Estimated by a model fitted to DFT

At the surrogate HSE06 level, aluminum substituting for tin paired with substitutional iron on the tin sublattice in rutile SnO2 shows a binding energy of the pair in charge state 0 of 0.6 eV.
At the ML-estimated HSE06 level, interstitial Cu next to interstitial Li in wurtzite GaN (P63mc) shows a binding energy at E_F = mid-gap of -0.14 eV.
According to ML-estimated HSE06, a complex of substitutional arsenic on the nitrogen sublattice and boron replacing an aluminum atom in wurtzite AlN has a binding energy when E_F lies at the conduction band's bottom of 1.19 eV.
At the ML-HSE06 level, Lu on the Hf sublattice paired with a vacancy left by a missing O atom at nearest-neighbour distance in HfO2 (Pca21) shows a charge-conserving binding energy for Lu_Hf(0) + v_O(+2) → Lu_Hf–v_O(+2) of 0.5 eV.
At the surrogate HSE06 level, a F_i interstitial beside Sn on the C site in cubic diamond (C) shows a binding energy in the neutral charge state of 1.04 eV.
According to ML-estimated HSE06, a nearest-neighbor pair of the Ga vacancy and substitutional Hf on the Ga sublattice in In0.5Ga0.5As, with In and Ga in alternate (001) planes (the real alloy is mostly random) has a complex binding energy with E_F at the conduction band's bottom of 0.97 eV.
According to estimated HSE06, Nb on Zn's site next to interstitial Li in ZnTe (F-43m) has a binding energy (positive if they attract) (Fermi level at mid-gap) of 0 eV.
At the ML-predicted HSE06 level, F on O's site next to Mo on Ga's site in β-Ga2O3 shows a binding energy of the +3 complex of -0.94 eV.
According to surrogate HSE06, the Zn_Zr-H_i complex in monoclinic ZrO2 has a pair binding energy (Zn_Zr(-2) + H_i(+1) → Zn_Zr–H_i(-1)) of 1.08 eV.
At the ML-HSE06 level, the complex formed by the vanadium interstitial and Sn at the Si position in beta-Si3N4 shows a complex binding energy for Sn(Si)⁰ + vanadium(i)¹⁺ ⇌ (Sn(Si)-vanadium(i))¹⁺ (positive if bound) of 0.37 eV.
According to ML-HSE06, arsenic replacing a boron atom next to tungsten in place of one boron atom in cubic BAs (F-43m) has a binding energy (positive if they attract) (As_B(+1) + W_B(+1) → As_B–W_B(+2)) of -0.04 eV.
At the ML-predicted HSE06 level, C occupying one Ge site in the first coordination shell of a single Zn atom replacing Ge in germanium shows an energy released by the reaction C_Ge(0) + Zn_Ge(-2) → C_Ge–Zn_Ge(-2) of 0.4 eV.
At the ML-estimated HSE06 level, carbon on the oxygen site next to a Hf_Zn substitution in wurtzite ZnO (P63mc) shows an energy lowering upon pairing, C_O(-1) + Hf_Zn(+2) → C_O–Hf_Zn(+1) of 1.43 eV.
According to surrogate HSE06, Nb on Si's site next to Nb on Si's site in low quartz (SiO2) has a neutral binding energy of 1.1 eV.
According to ML-predicted HSE06, S on the O sublattice with Zn at a site normally held by In as its nearest neighbour in bixbyite In2O3 (Ia-3) has a binding energy of the complex formed via S_O(0) + Zn_In(-1) → S_O–Zn_In(-1) of 0.66 eV.
At the ML-HSE06 level, Pd substituting for Si and Pd substituting for Si on neighbouring sites in diamond cubic Si (Fd-3m) shows a fixed-charge binding energy (q = +1) of 1.19 eV.
According to ML-estimated HSE06, Ga on O's site next to La on Al's site in alpha-Al2O3 (R-3c) has an equilibrium binding energy at mid-gap of 0.99 eV.
At the ML-estimated HSE06 level, interstitial Li next to interstitial N in rutile TiO2 (P42/mnm) shows a charge-neutral pair binding energy of 1.58 eV.
At the estimated HSE06 level, the N interstitial and an extra F atom between lattice sites side by side in HfZrO4 (Pc) (an ordered alloy) shows an energy lowering upon pairing, F_i(0) + N_i(+3) → F_i–N_i(+3) of 0.98 eV.
At the ML-HSE06 level, a Nb_La substitution next to Sr at a La site in rhombohedral LaAlO3 shows a fixed-charge binding energy (q = -2) of -0.04 eV.
At the surrogate HSE06 level, a Cu interstitial paired with a Mn interstitial in 4H-SiC shows a binding energy (positive if they attract) (between neutral defects) of 1.25 eV.
According to estimated HSE06, Br on N's site next to K on B's site in h-BN (P63/mmc) has a binding energy (positive if they attract) (Br_N(0) + K_B(-2) → Br_N–K_B(-2)) of 1.99 eV.
According to estimated HSE06, a complex of a fluorine atom occupying a phosphorus site and zinc substituting for indium in zinc-blende InP (F-43m) has a binding energy of the complex formed via F_P(+2) + Zn_In(-1) → F_P–Zn_In(+1) of 1.06 eV.
According to estimated HSE06, S substituting for Te beside Ga at a Cd site in zinc-blende CdTe (F-43m) has a binding energy, neutral complex from neutral partners of 0.01 eV.